Properties predicted by machine learning for known or invented materials (not calculations).

With ML-r²SCAN+rVV10 with HSE06 band edges, we obtain for the BaMg2Sb2 (10-11) [P-3m1]/silica (001) [I-42d] heterojunction a ΔEv (film relative to the substrate) of 4.99 eV.
Calculations on monoclinic Mg(HSeO3)2 (magnesium hydrogen selenite) (P21/c) with ML-DFT (r2SCAN) yield an effective mass of electrons of 2.21 mₑ.
Calculations on Ti on Rb's site in RbClO4 (I41/amd) with ML-r²SCAN with HSE06 band edges (remark: further charges may be stable) yield a (0/-) level relative to the valence band maximum of 6.29 eV.
With ML-DFT (r2SCAN), we obtain for monoclinic N3H12Ga2As3O12 (C2/c) an estimated energy band gap of 4.24 eV.
With ML-r²SCAN+rVV10, we obtain for ditantalum silicide (112) covered by lithium (110) (remark: this method failed a lab check) a reversible work per unit area to separate the interface into two free surfaces of 2.18 J m⁻².
With ML-hybrid DFT (HSE06), we obtain for Ba3Mg15Te13AuS3 (P42/nnm) an estimated energy band gap of 0.36 eV.
With ML-DFT (r2SCAN), we obtain for tetragonal Bi2Sc25As3Se20 (I4/m) a resistivity ρ at 300 K of 47 uOhm cm.
Calculations on Tl in the Pt matrix (T = 900 K) with ML-DFT (r2SCAN) yield a free energy of solute segregation to grain boundaries of -0.41 eV.